Estimates for ideal, clean interfaces

Task: estimate the ML-r2SCAN+rVV10 result for TiB(001) (Pnma) on top of NbN(10-12) (P-6m2).
Answer: interface separation energy 6.2 J/m²